monolayer HfSe2 on Ir(111)
functional: ML-r2SCAN+rVV10 with HSE06 band edges
remark: this method failed a lab check
electron barrier: 0.4 eV